Estimates from a network trained on simulations (not first-principles results).

1. orthorhombic Bi3NbO7 (bismuth niobium oxide) (space group Cmcm, orthorhombic), Bi vacancy migration, ion charge: 3, path: the easiest: ML-r²SCAN on a learned potential's paths migration energy barrier 1.88 eV
2. orthorhombic VC (vanadium carbide) (space group Pnma, orthorhombic), C vacancy migration, path: the easiest: ML-r²SCAN on a learned potential's paths migration energy barrier 2.36 eV
3. tetragonal CdS (cadmium sulfide) (space group P42/ncm, tetragonal), S_i migration, path: the easiest: ML-HSE06 on a learned potential's paths migration energy barrier 0.54 eV
4. cubic ordered Mg0.25Hg0.75Se (space group P-43m, cubic), Se_i migration, path: the easiest: ML-r²SCAN+rVV10 on a learned potential's paths migration energy barrier 0.19 eV
5. TiGe2 (space group Fddd), Ge migration by the interstitial mechanism, path: the easiest: ML-r²SCAN on a learned potential's paths migration energy barrier 0.01 eV
6. monoclinic Ga2Se3 (gallium selenide) (space group P21/m, monoclinic), Se vacancy migration, ion charge: 1, path: the easiest: ML-HSE06 on a learned potential's paths migration energy barrier 1.07 eV
7. HfTe2 (space group Fm-3c), Te migration by the interstitial mechanism, path: the easiest: ML-HSE06 on a learned potential's paths migration energy barrier 0.41 eV
8. cubic AlBF6 (space group Fm-3m, cubic), F_i migration, ion charge: -1, path: the easiest: ML-HSE06 on a learned potential's paths migration energy barrier 0.29 eV
9. orthorhombic AgCdISe (space group Pmma, orthorhombic), Ag vacancy migration, ion charge: 1, path: the easiest: ML-r²SCAN+rVV10 on a learned potential's paths migration energy barrier 0.30 eV
10. orthorhombic GdY7O12 (gadolinium yttrium oxide) (space group I212121, orthorhombic), Gd vacancy migration, ion charge: 3, path: the easiest: ML-HSE06 on a learned potential's paths migration energy barrier 2.58 eV
11. cubic Zr4Zn2O (zirconium zinc oxide) (space group Fd-3m, cubic), O vacancy migration, ion charge: -2, path: the easiest: ML-r²SCAN+U on a learned potential's paths migration energy barrier 2.75 eV
12. rhombohedral Li5SnGe (lithium tin germanide) (space group R3m, rhombohedral), Ge_i migration, path: the easiest: ML-r²SCAN on a learned potential's paths migration energy barrier 0.48 eV
13. Li2MgCdP2 (space group I-42d), Mg migration by the vacancy mechanism, charge: 3, path: the easiest: ML-r²SCAN on a learned potential's paths migration energy barrier 1.14 eV
14. Si6C5O (space group C2/m), O migration by the interstitial mechanism, path: the easiest: ML-r²SCAN on a learned potential's paths migration energy barrier 1.19 eV
15. tetragonal NiVO2 (nickel vanadium oxide) (space group I-42d, tetragonal), Ni_i migration, ion charge: 1, path: the easiest: ML-r²SCAN on a learned potential's paths migration energy barrier 0.38 eV
16. Ca2BiNbO6 (space group R3), Ca migration by the interstitial mechanism, charge: 1, path: the easiest: ML-HSE06 on a learned potential's paths migration energy barrier 0.79 eV
17. cubic intermetallic NiSc3 (space group Pm-3m, cubic), Sc vacancy migration, path: the easiest: ML-r²SCAN on a learned potential's paths migration energy barrier 0.43 eV
18. cubic intermetallic Nb3W (space group Fm-3m, cubic), W_i migration, path: the easiest: ML-r²SCAN on a learned potential's paths migration energy barrier 0.33 eV
19. orthorhombic BaTbAgTe3 (barium terbium silver telluride) (space group Cmcm, orthorhombic), Ag vacancy migration, ion charge: 1, path: the easiest: ML-HSE06 on a learned potential's paths migration energy barrier 1.41 eV
20. monoclinic Y4Fe3C5 (yttrium iron carbide) (space group C2/m, monoclinic), C vacancy migration, path: the easiest: ML-r²SCAN on a learned potential's paths migration energy barrier 1.99 eV
21. CsNaMo3O10 (space group Pnma), Na migration by the interstitial mechanism, charge: 1, path: the easiest: ML-r²SCAN on a learned potential's paths migration energy barrier 0.47 eV
22. orthorhombic Ti3Ge (titanium germanide) (space group Pmmn, orthorhombic), Ge vacancy migration, path: the easiest: ML-r²SCAN on a learned potential's paths migration energy barrier 1.73 eV
23. hexagonal intermetallic SrGa3 (space group P63/mmc, hexagonal), Ga_i migration, path: the easiest: ML-r²SCAN on a learned potential's paths migration energy barrier 0.18 eV